Estimates, from a fitted model

# ML-estimated formation enthalpy [eV/atom]
U4Sb3: -0.62
thorium sesquiselenide: -1.96
ThTi2S6: -1.68
RaSi2F10: -3.68
PbPt3Pu: -0.72
UPr6O12: -3.67
Pu5Te4: -1.34
USi4: -0.32